LuAu2Al (No. 99), neutral gold-site vacancy, Au-rich; ML-r²SCAN; formation enthalpy: 1.19 eV
Ca2Au3Ga9 (No. 21), neutral gallium-site vacancy, Ga-rich; ML-r²SCAN; formation enthalpy: 0.28 eV
Sc5SiAgSb3 (No. 40), neutral silver-site vacancy, Ag-rich; ML-r²SCAN; formation enthalpy: 0.59 eV
Y3InBi4 (No. 221), neutral yttrium-site vacancy, Y-rich; ML-r²SCAN; formation enthalpy: 3.28 eV